Estimates for ideal, clean interfaces

P4/nmm ZrS(001) on a P6$_{3}$/mmc La(0001) substrate was studied in ML-estimated r²SCAN+rVV10, where its work of separation (WoS) equals 1.48 J m-2.

Pm$\bar{3}$m TmIn$_{3}$(100) on a P2$_{1}$3 PdGa(100) substrate was studied in ML-estimated r²SCAN+rVV10, where its work of separation (WoS) equals 2.11 J m-2.

Within ML-estimated r²SCAN+rVV10, Pm-3m VIr3(110) on Pnna SnWO4(010) (remark: this method failed a lab check: work of separation) is found to have a work of separation (WoS) of 1.7 J m-2.

Within ML-estimated r²SCAN+rVV10, Pm$\bar{3}$m CoAl(110) on a Pnma CaZrO$_{3}$(010) substrate (remark: this method failed a lab check: work of separation) is found to have a work of separation (WoS) of 1.36 J m-2.

P4/mmm CuAu(101) on a Fm$\bar{3}$m KH(110) substrate was studied in ML-estimated r²SCAN+rVV10 (remark: this method failed a lab check: work of separation), where its work of separation (WoS) equals 0.93 J m-2.

Within ML-estimated r²SCAN+rVV10, P3$_{1}$12 V$_{6}$C$_{5}$(0001) on a Cmc2$_{1}$ Al$_{4}$CO$_{4}$(110) substrate (remark: this method failed a lab check: work of separation) is found to have a work of separation (WoS) of 1.71 J m-2.

Within ML-estimated r²SCAN+rVV10, Pm-3m NbRh3(100) on Fm-3m GdSb(100) is found to have a work of separation (WoS) of 3.21 J m-2.

P4/mmm CuAu(110) on an I4$_{1}$/amd HfSiO$_{4}$(101) substrate was studied in ML-estimated r²SCAN+rVV10 (remark: this method failed a lab check: work of separation), where its work of separation (WoS) equals 1.21 J m-2.

Within ML-estimated r²SCAN+rVV10, Cmcm NbB(001) on an I4/mmm Nd$_{2}$O$_{2}$Te(103) substrate (remark: this method failed a lab check: work of separation) is found to have a work of separation (WoS) of 1.59 J m-2.

Pm-3m TiRe(111) on P63/m Si3N4(10-10) was studied in ML-estimated r²SCAN+rVV10 (remark: this method failed a lab check: work of separation), where its work of separation (WoS) equals 3.51 J m-2.

I$\bar{4}$3m Pd$_{16}$S$_{7}$(110) on a P$\bar{6}$2m Pd$_{2}$Ge(11$\bar{2}$1) substrate was studied in ML-estimated r²SCAN+rVV10, where its work of separation (WoS) equals 2.65 J m-2.

Within ML-estimated r²SCAN+rVV10, Fm$\bar{3}$m ScS(100) on a P4$_{3}$2$_{1}$2 SiO$_{2}$(001) substrate (remark: this method failed a lab check: work of separation) is found to have a work of separation (WoS) of 2.29 J m-2.

Within ML-estimated r²SCAN+rVV10, Fm$\bar{3}$m La(110) on a Pbcn BiVO$_{4}$(010) substrate (remark: this method failed a lab check: work of separation) is found to have a work of separation (WoS) of 2.55 J m-2.

a Bi(0001)/rock salt-structured ScN(001) stack was studied in ML-estimated r²SCAN+rVV10 (remark: this method failed its lab check), where its interfacial cleavage energy equals 0.49 J m-2.

Within ML-estimated r²SCAN+rVV10, Pm-3m VTc(110) on P6/mmm TaB2(10-11) is found to have a work of separation (WoS) of 4.86 J m-2.

Within ML-estimated r²SCAN+rVV10, a TiN(001)/aluminium diboride-structured ScB$_{2}$(10$\bar{1}$1) stack (remark: this method has passed no lab check, and failed one on pairs that react) is found to have an interfacial cleavage energy of 2.06 J m-2.

Pbam Ca2SnO4(010) on F-43m BP(111)B was studied in ML-estimated r²SCAN+rVV10, where its work of separation (WoS) equals 2.73 J m-2.

Within ML-estimated r²SCAN+rVV10, Fm$\bar{3}$m BaF$_{2}$(110) on a C2/m Zn$_{2}$V$_{2}$O$_{7}$(110) substrate is found to have a work of separation (WoS) of 0.59 J m-2.

Within ML-estimated r²SCAN+rVV10, Pm$\bar{3}$m HfRu(110) on a R$\bar{3}$m CaCN$_{2}$(01$\bar{1}$2) substrate (remark: this method failed a lab check: work of separation) is found to have a work of separation (WoS) of 1.21 J m-2.

Within ML-estimated r²SCAN+rVV10, P$\bar{3}$m1 Ni$_{2}$In$_{3}$(10$\bar{1}$0) on a R32 Ni$_{3}$Se$_{2}$(10$\bar{1}$1) substrate is found to have a work of separation (WoS) of 1.44 J m-2.

I4/m Ba2CaWO6(101) on F-43m CdS(110) was studied in ML-estimated r²SCAN+rVV10, where its work of separation (WoS) equals 0.89 J m-2.

Within ML-estimated r²SCAN+rVV10, a Cu(001)/molybdenum disilicide-structured WSi$_{2}$(110) stack (remark: this method has passed no lab check, and failed one on pairs that react) is found to have an interfacial cleavage energy of 3.44 J m-2.

Within ML-estimated r²SCAN+rVV10, I4/mmm WSi$_{2}$(001) on a Fm$\bar{3}$m Au(110) substrate is found to have a work of separation (WoS) of 2.77 J m-2.

Pd(001) on N-ended Ti3AlN(001) (antiperovskite structure) was studied in ML-estimated r²SCAN+rVV10 (remark: this method has passed no lab check, and failed one on pairs that react), where its interfacial cleavage energy equals 4.08 J m-2.